Neural-network predictions for real and hypothetical materials (not calculations)

With ML-HSEsol, we obtain for Cu2Si3Te3 (R-3) an electronic dielectric constant of 12.0.
Calculations on monoclinic Sr2Al2Si5SnO17 (P2) with ML-HSE06, on the structure from r²SCANh yield a HSE06 electronic dielectric constant of 2.71.
With ML-DFT-r2SCAN, we obtain for monoclinic CsK3Sb2O5 (Cm) an ε_elec from r2SCAN of 3.07.
With ML-DFT-HSE06, we obtain for trigonal SrSnTeO6 (P312) an electronic dielectric constant of 3.12.
Calculations on monoclinic La3InO6 (Cc) with ML-DFT-HSE06 yield an electronic dielectric constant of 3.93.
With ML-r²SCAN and r²SCAN+rVV10, we obtain for CaLaAgSe3 (P21/m) an electronic dielectric constant of 6.85.
Calculations on rhombohedral LiIn3Ir2S8O3 (R-3) with ML-DFT-r2SCAN yield an ε_elec from r2SCAN of 8.8.
Calculations on monoclinic Cd2Sn2SbP3 (C2) with ML-r²SCAN and r²SCAN+rVV10 yield an electronic dielectric constant of 12.7.
With ML-r²SCAN and r²SCAN+rVV10, we obtain for monoclinic Na6Sr6AlGaAs4N4 (P21/c) an electronic dielectric constant of 6.53.
With ML-DFT-HSE06, we obtain for triclinic C6H12MnN8O4 (P-1) an electronic dielectric constant of 2.74.
With ML-DFT-r2SCAN, we obtain for rhombohedral Ac2S3 (R-3c) an ε_elec from r2SCAN of 4.89.
With ML-HSE06, on the structure from r²SCANh, we obtain for tetragonal Ba2MnWO8 (I-4) a HSE06 electronic dielectric constant of 3.53.
With ML-DFT-HSE06, we obtain for triclinic Y5Mo2WN11 (P1) an electronic dielectric constant of 6.57.
Calculations on monoclinic BeIn4S7 (C2) with ML-DFT-r2SCAN yield an ε_elec from r2SCAN of 5.71.
With ML-DFT-HSE06, we obtain for triclinic CaHg2Cl6 (P-1) an electronic dielectric constant of 3.30.
With ML-DFT-HSE06, we obtain for monoclinic LaBr2·2H2O (C2/m) an electronic dielectric constant of 3.10.
Calculations on tetragonal PbZrO3 (I4/mcm) with ML-r²SCAN and HSE06 yield an electronic dielectric constant of 5.65.
Calculations on tetragonal Ba4As2S (I-42d) with ML-DFT-r2SCAN yield an ε_elec from r2SCAN of 7.44.
With ML-DFT-HSE06, we obtain for cubic Na6MgF8 (Fm-3m) an electronic dielectric constant of 1.86.
Calculations on orthorhombic Rb2H2Cl3F (Fmm2) with ML-HSE06, on the structure from r²SCAN yield a HSE06 electronic dielectric constant of 2.22.
Calculations on MgGa3SnP5 (P1) with ML-DFT-r2SCAN yield an ε_elec from r2SCAN of 9.1.
With ML-DFT-HSE06, we obtain for Mg(NO3)2·2H2O (P21/c) an electronic dielectric constant of 2.29.
With ML-DFT-r2SCAN, we obtain for Sr3N2 (R32) an ε_elec from r2SCAN of 7.02.
Calculations on orthorhombic Li2BiSbO6 (Pnma) with ML-DFT-HSE06 yield an electronic dielectric constant of 4.14.
With ML-DFT-r2SCAN, we obtain for orthorhombic AgBi2ScS5 (Cmc21) an ε_elec from r2SCAN of 9.3.
Calculations on monoclinic Cs4GeO3(NH2)2 (P21/c) with ML-DFT-r2SCAN yield an electronic dielectric constant of 2.92.
Calculations on monoclinic SrCa2Ce2ZrP6 (C2/m) with ML-DFT-r2SCAN yield an ε_elec from r2SCAN of 14.7.
Calculations on Bi2Zr2O5S2 (I4/mmm) with ML-DFT-HSE06 yield an electronic dielectric constant of 6.95.
With ML-HSE06, on the structure from r²SCAN+U, we obtain for monoclinic CuCdMn2O6 (C2/m) an electronic dielectric constant of 5.25.
Calculations on tetragonal Ca4BiSbO (I4mm) with ML-DFT-r2SCAN yield an ε_elec from r2SCAN of 8.0.
Calculations on monoclinic Ni2NbO2(SeO3)2Cl (P21) with ML-DFT-HSE06 yield an electronic dielectric constant of 3.70.
With ML-r²SCAN+U and HSE06, we obtain for CoCMoO6 (P-3m1) an electronic dielectric constant of 4.03.